Estimates for ideal, clean interfaces

Crystal & Method & Remark & Result \\
\hline
orthorhombic barium zinc oxysulfide (010)/orthorhombic Ba$_{3}$P$_{4}$(110) & estimated r²SCAN+rVV10 & - & ideal work of separation (W$_{sep}$) 0.57 J/m^2 \\
Cmcm CaAg(001) on Fd-3m Ge(110) & estimated r²SCAN+rVV10 & this method failed a lab check: work of separation & ideal work of separation (W$_{sep}$) 1.98 J/m^2 \\
trigonal tantalum hemicarbide (0001)/rhombohedral RbSmS$_{2}$(0001) & estimated r²SCAN+rVV10 & this method failed a lab check: work of separation & ideal work of separation (W$_{sep}$) 0.4 J/m^2 \\
orthorhombic vanadium monoboride (010)/rhombohedral KErTe$_{2}$(0001) & estimated r²SCAN+rVV10 & this method failed a lab check: work of separation & ideal work of separation (W$_{sep}$) 0.44 J/m^2 \\
beryllium(0001) bonded to rock salt-structured tantalum nitride (001) & estimated r²SCAN+rVV10 & this method has passed no lab check, and failed one on pairs that react & separation work 2.6 J/m^2 \\
trigonal silicon ditelluride (01$\bar{1}$1)/trigonal SrMg$_{2}$N$_{2}$(0001) & estimated r²SCAN+rVV10 & this method failed a lab check: work of separation & ideal work of separation (W$_{sep}$) 0.6 J/m^2 \\
Cmce Bi2TeO6(010) on C2/c BiO2(100) & estimated r²SCAN+rVV10 & - & ideal work of separation (W$_{sep}$) 0.98 J/m^2 \\
Pm-3m ThRh3(110) on Pca21 ZrO2(110) & estimated r²SCAN+rVV10 & this method failed a lab check: work of separation & ideal work of separation (W$_{sep}$) 1.97 J/m^2 \\
iron(110) bonded to rock salt-structured tantalum nitride (110) & estimated r²SCAN+rVV10 & this method has passed no lab check, and failed one on pairs that react & separation work 4.22 J/m^2 \\
Fm-3m CoSi2(111) on P-3m1 ZrS2(0001) & estimated r²SCAN+rVV10 & this method failed a lab check: work of separation & ideal work of separation (W$_{sep}$) 0.62 J/m^2 \\
hexagonal cobalt(10$\bar{1}$1)/face-centered cubic lead(100) & estimated r²SCAN+rVV10 & - & ideal work of separation (W$_{sep}$) 2.12 J/m^2 \\
C2/m Ni3Sn4(20-1) on P63/mmc ScTe(10-10) & estimated r²SCAN+rVV10 & - & ideal work of separation (W$_{sep}$) 1.14 J/m^2 \\
cubic gallium phosphide (111)B/orthorhombic YCuS$_{2}$(001) & estimated r²SCAN+rVV10 & - & ideal work of separation (W$_{sep}$) 0.71 J/m^2 \\
CuZn(110) bonded to Ti-terminated Ti$_{2}$GaC(0001) & estimated r²SCAN+rVV10 & this method has passed no lab check, and failed one on pairs that react & separation work 3.96 J/m^2 \\
tetragonal Zr$_{3}$Si(100)/cubic YIr$_{2}$(100) & estimated r²SCAN+rVV10 & - & ideal work of separation (W$_{sep}$) 4.45 J/m^2 \\
cubic lanthanum monosulfide (100)/orthorhombic chrome carbide (100) & estimated r²SCAN+rVV10 & - & ideal work of separation (W$_{sep}$) 2.25 J/m^2 \\
I4/m Ti4O5(001) on I41md NbAs(001) & estimated r²SCAN+rVV10 & - & ideal work of separation (W$_{sep}$) 3.15 J/m^2 \\
D8m pentavanadium trisilicide (101)/cubic indium phosphide (110) & estimated r²SCAN+rVV10 & this method failed a lab check: work of separation & ideal work of separation (W$_{sep}$) 2.61 J/m^2 \\
Fm-3m Pt(110) on I4/mcm Ta2Si(112) & estimated r²SCAN+rVV10 & - & ideal work of separation (W$_{sep}$) 5.64 J/m^2 \\
α-Ti$_{3}$SiC$_{2}$(0001)/cubic HfRu(100) & estimated r²SCAN+rVV10 & - & ideal work of separation (W$_{sep}$) 5.34 J/m^2 \\
tetragonal diplatinum silicide (100)/tetragonal Cu$_{2}$HgSiTe$_{4}$(001) & estimated r²SCAN+rVV10 & this method failed a lab check: work of separation & ideal work of separation (W$_{sep}$) 1.16 J/m^2 \\
titanium aluminide (101) bonded to N-terminated tungsten carbide-structured tantalum nitride (0001) & estimated r²SCAN+rVV10 & this method has passed no lab check, and failed one on pairs that react & separation work 5.62 J/m^2 \\
P63/mmc Ti(0001) on P63/mcm Ti5Si3(10-10) & estimated r²SCAN+rVV10 & - & ideal work of separation (W$_{sep}$) 4.37 J/m^2 \\
rutile-type ruthenium dioxide (110)/cubic cesium chloride (110) & estimated r²SCAN+rVV10 & this method failed a lab check: work of separation & ideal work of separation (W$_{sep}$) 0.68 J/m^2 \\
orthorhombic YGe$_{3}$(010)/cubic Laves phase HfMo$_{2}$(111) & estimated r²SCAN+rVV10 & - & ideal work of separation (W$_{sep}$) 4.55 J/m^2 \\
P63/mmc Zn(0001) on C2/m As2Te3(001) & estimated r²SCAN+rVV10 & this method failed a lab check: work of separation & ideal work of separation (W$_{sep}$) 0.54 J/m^2 \\
hexagonal palladium monotelluride (0001)/hexagonal Sc$_{5}$Ge$_{3}$(0001) & estimated r²SCAN+rVV10 & - & ideal work of separation (W$_{sep}$) 3.69 J/m^2 \\
Pm-3m ThRh3(110) on I4/mcm BaTe2(112) & estimated r²SCAN+rVV10 & this method failed a lab check: work of separation & ideal work of separation (W$_{sep}$) 2.41 J/m^2 \\
face-centered cubic lead(100)/orthorhombic dimolybdenum carbide (111) & estimated r²SCAN+rVV10 & - & ideal work of separation (W$_{sep}$) 2.36 J/m^2 \\
cubic lithium chloride (100)/rock-salt nickel oxide (100) & estimated r²SCAN+rVV10 & - & ideal work of separation (W$_{sep}$) 0.5 J/m^2 \\
Cu$_{3}$Au(111) bonded to polar orthorhombic hafnia-structured hafnium oxide (210) & estimated r²SCAN+rVV10 & this method failed a lab check: a work of adhesion's change between two substrates & separation work 1.04 J/m^2 \\
face-centered cubic platinum(100)/cubic Ir$_{3}$Ge$_{7}$(100) & estimated r²SCAN+rVV10 & - & ideal work of separation (W$_{sep}$) 3.87 J/m^2 \\